Estimated by a model fitted to DFT

garnet Y3Al5O12, +1 state of interstitial As
functional: ML-r2SCAN
migration enthalpy: 0.93 eV

zinc-blende GaP (F-43m), Be_Ga-F_P complex
functional: surrogate HSE06
binding energy in the neutral charge state: 2.05 eV

zinc-blende GaSb, Hf on Ga's site next to Si on Ga's site
functional: surrogate HSE06
neutral binding energy: -0.11 eV

zinc-blende SiGe (F-43m), vacancy left by a missing Si atom next to the Pd_Ge substitutional defect, an ordered alloy
functional: ML-estimated HSE06
complex binding energy, Pd_Ge(0) + v_Si(0) → Pd_Ge–v_Si(0): 1.75 eV

In0.5Ga0.5As, with In and Ga in alternate (001) planes (the real alloy is mostly random), Si interstitial in charge state 0
functional: ML-estimated HSE06
migration energy: 0.6 eV

α-Al2O3, first-neighbour pair formed by Hf at a site normally held by Al and one Sb atom in place of a host Al atom
functional: ML-predicted HSE06
remark: shallow levels aren't counted
transition level below conduction band (+3/+1): 4.26 eV

monoclinic HfO2, Sn replacing a Hf atom paired with a Ni interstitial
functional: ML-predicted HSE06
binding energy of the complex formed via Sn_Hf(0) + Ni_i(+1) → Sn_Hf–Ni_i(+1): 0.2 eV

TiO2 (I41/amd), 0 state of Ru on interstitial sites, anatase
functional: ML-estimated HSE06
diffusion barrier: 1.4 eV